1. tetragonal CuAg<sub>4</sub>Au<sub>5</sub> (P4/mmm, #123): ML-r2SCAN bulk resistivity at room temperature 3.92 micro-ohm cm
2. tetragonal ZrCoRh<sub>2</sub> (P4/mmm, #123): ML-r2SCAN bulk resistivity at room temperature 14.8 micro-ohm cm